Estimates for ideal, clean interfaces

surrogate r2SCAN+rVV10 run on Pm-3m Sc3InN(100) on I4/mmm Ca4As2O(001) (remark: this method failed a lab check: work of separation) finished: work of separation (WoS) = 1.6 J/m²
surrogate r2SCAN+rVV10 run on Ti3InN (111) deposited on VB (001) finished: work of separation (WoS) = 4.6 J/m²
surrogate r2SCAN+rVV10 run on Pm-3m ErMg(100) on R-3m KPrO2(10-14) (remark: this method failed a lab check: work of separation) finished: work of separation (WoS) = 1.3 J/m²
surrogate r2SCAN+rVV10 run on NbRu (101) deposited on BaAg2 (112) finished: work of separation (WoS) = 2.2 J/m²
surrogate r2SCAN+rVV10 run on Pt3Ge2 (001) deposited on Pt (111) finished: work of separation (WoS) = 2.8 J/m²
surrogate r2SCAN+rVV10 run on Na(110) on RuB2(210) (ruthenium diboride structure) (remark: this method has passed no lab check, and failed one on pairs that react) finished: interfacial cleavage energy = 1.8 J/m²
surrogate r2SCAN+rVV10 run on Sr2GeSe4 (010) deposited on LiTa3O8 (110) finished: work of separation (WoS) = 0.6 J/m²
surrogate r2SCAN+rVV10 run on TlAgTe (001) deposited on HfS2 (0001) finished: work of separation (WoS) = 0.3 J/m²
surrogate r2SCAN+rVV10 run on R3m Sb2TeSe2(0001) on Pca21 HfO2(100) finished: work of separation (WoS) = 0.3 J/m²
surrogate r2SCAN+rVV10 run on ZnGa2Se4 (001) deposited on VFeSb (100) finished: work of separation (WoS) = 2.1 J/m²
surrogate r2SCAN+rVV10 run on Ti3Se4 (11-20) deposited on NiSb (0001) finished: work of separation (WoS) = 1.6 J/m²
surrogate r2SCAN+rVV10 run on V3Ge (111) deposited on TiAl (001) finished: work of separation (WoS) = 4.3 J/m²
surrogate r2SCAN+rVV10 run on SrGa4 (112) deposited on ScSe (100) finished: work of separation (WoS) = 0.9 J/m²
surrogate r2SCAN+rVV10 run on CaAg (010) deposited on AlB2 (0001) finished: work of separation (WoS) = 2.2 J/m²
surrogate r2SCAN+rVV10 run on P63/mmc Hf(10-10) on I4/mmm TiGa3(001) finished: work of separation (WoS) = 3.7 J/m²
surrogate r2SCAN+rVV10 run on CoAsS (010) deposited on NaLuS2 (10-14) finished: work of separation (WoS) = 0.8 J/m²
surrogate r2SCAN+rVV10 run on Pm-3m TiRe(100) on R-3m SrCN2(01-12) (remark: this method failed a lab check: work of separation) finished: work of separation (WoS) = 1.4 J/m²
surrogate r2SCAN+rVV10 run on P4/mbm KAlF4(001) on Pm-3m Sr3BiN(110) finished: work of separation (WoS) = 0.5 J/m²
surrogate r2SCAN+rVV10 run on Al (100) deposited on ScSi (010) finished: work of separation (WoS) = 1.9 J/m²
surrogate r2SCAN+rVV10 run on Pm-3m SrHg(110) on Pm-3m TlCl(100) (remark: this method failed a lab check: work of separation) finished: work of separation (WoS) = 0.9 J/m²
surrogate r2SCAN+rVV10 run on Re(0001) on BaO-ended BaTiO3(001) (cubic perovskite structure) (remark: this method failed a lab check: a work of adhesion's change between two substrates) finished: interfacial cleavage energy = 0.8 J/m²
surrogate r2SCAN+rVV10 run on I41/a BaWO4(001) on Fd-3m ZnGa2O4(100) finished: work of separation (WoS) = 1.6 J/m²
surrogate r2SCAN+rVV10 run on Zr2Si (101) deposited on Ag (111) finished: work of separation (WoS) = 2.3 J/m²
surrogate r2SCAN+rVV10 run on LaNi2 (100) deposited on Ta3AlC2 (0001) finished: work of separation (WoS) = 3.8 J/m²